# Surrogate-model predictions for materials that may not exist

a-Si<sub>0.88</sub>Ta<sub>0.12</sub>O<sub>0.86</sub>N<sub>0.8</sub> was studied in ML-r2SCAN+rVV10 (remark: a learned potential made the glass), where its mass per unit volume equals 3.62 g/cc. amorphous Sr<sub>56</sub>Sn<sub>28</sub>As<sub>16</sub> alloy was studied in ML-r2SCAN+rVV10 (remark: a learned potential made the glass), where its mass per unit volume equals 4.40 g/cc. a-Se<sub>73</sub>Sb<sub>25</sub>Ga<sub>2</sub> was studied in ML-r2SCAN+rVV10 (remark: a learned potential made the glass), where its mass per unit volume equals 4.92 g/cc. Within ML-r2SCAN+rVV10, amorphous Sb21Si10Ge18Se51 (remark: a learned potential made the glass) is found to have a mass per unit volume of 4.61 g/cc. Within ML-r2SCAN+rVV10, a-PbO-Al<sub>2</sub>O<sub>3</sub>-La<sub>2</sub>O<sub>3</sub> (molar ratio 61.1:29.2:9.7) (remark: a learned potential made the glass) is found to have a mass per unit volume of 6.28 g/cc. amorphous Te62Ba25Ge13 oxide was studied in ML-r2SCAN+rVV10 (remark: a learned potential made the glass), where its mass per unit volume equals 5.29 g/cc. Within ML-r2SCAN+rVV10, a-MgO-ZrO<sub>2</sub>-Al<sub>2</sub>O<sub>3</sub> (molar ratio 67.3:30.6:2) (remark: a learned potential made the glass) is found to have a mass per unit volume of 3.96 g/cc. Within ML-r²SCAN, a-Zr<sub>42</sub>N<sub>41</sub>W<sub>17</sub> (remark: a learned potential made the glass) is found to have a mass per unit volume of 8.57 g/cc. Within ML-r²SCAN, amorphous Fe<sub>58</sub>B<sub>27</sub>Ti<sub>15</sub> alloy (remark: a learned potential made the glass) is found to have a mass per unit volume of 6.61 g/cc. a-ZrO<sub>2</sub>-HfO<sub>2</sub>-La<sub>2</sub>O<sub>3</sub> (molar ratio 44.8:40.2:14.9) was studied in ML-r2SCAN+rVV10 (remark: a learned potential made the glass), where its mass per unit volume equals 7.02 g/cc. Within ML-r2SCAN+rVV10, amorphous Zr41Bi27Al24Na8 oxide (remark: a learned potential made the glass) is found to have a mass per unit volume of 5.93 g/cc. a-SiO<sub>2</sub>-ZrO<sub>2</sub>-P<sub>2</sub>O<sub>5</sub> (molar ratio 57.1:33:9.9) was studied in ML-r2SCAN+rVV10 (remark: a learned potential made the glass), where its mass per unit volume equals 3.07 g/cc. a-Se<sub>47</sub>S<sub>45</sub>Sb<sub>8</sub> was studied in ML-r2SCAN+rVV10 (remark: a learned potential made the glass), where its mass per unit volume equals 3.47 g/cc. a-Te<sub>89</sub>Se<sub>8</sub>Sb<sub>3</sub> was studied in ML-r2SCAN+rVV10 (remark: a learned potential made the glass), where its mass per unit volume equals 5.71 g/cc. Within ML-r2SCAN+rVV10, a-Zn<sub>37</sub>Se<sub>24</sub>Ge<sub>21</sub>As<sub>18</sub> (remark: a learned potential made the glass) is found to have a mass per unit volume of 5.10 g/cc. Within ML-r2SCAN+rVV10, amorphous Si49B36Ni15 oxide (remark: a learned potential made the glass) is found to have a mass per unit volume of 2.32 g/cc. amorphous Fe<sub>71</sub>B<sub>16</sub>Ge<sub>7</sub>Ni<sub>6</sub> alloy was studied in ML-r²SCAN (remark: a learned potential made the glass), where its mass per unit volume equals 7.54 g/cc. Within ML-r2SCAN+rVV10, a-B<sub>2</sub>O<sub>3</sub>-GeO<sub>2</sub>-CaO (molar ratio 42.9:54.3:2.9) (remark: a learned potential made the glass) is found to have a mass per unit volume of 2.70 g/cc. Within ML-r2SCAN+rVV10, amorphous Ti41In39Sb20 oxide (remark: a learned potential made the glass) is found to have a mass per unit volume of 5.53 g/cc. a-Se<sub>65</sub>Te<sub>21</sub>Ge<sub>14</sub> was studied in ML-r2SCAN+rVV10 (remark: a learned potential made the glass), where its mass per unit volume equals 4.59 g/cc. a-Ge<sub>36</sub>Sb<sub>30</sub>Te<sub>29</sub>Sn<sub>5</sub> was studied in ML-r2SCAN+rVV10 (remark: a learned potential made the glass), where its mass per unit volume equals 5.77 g/cc. amorphous Zr55Pb29Si16 oxide was studied in ML-r2SCAN+rVV10 (remark: a learned potential made the glass), where its mass per unit volume equals 5.86 g/cc. Within ML-r²SCAN, amorphous W63B29Co8 (remark: a learned potential made the glass) is found to have a mass per unit volume of 16.14 g/cc. amorphous Hf43Pb22Al21Ta14 oxide was studied in ML-r2SCAN+rVV10 (remark: a learned potential made the glass), where its mass per unit volume equals 7.95 g/cc.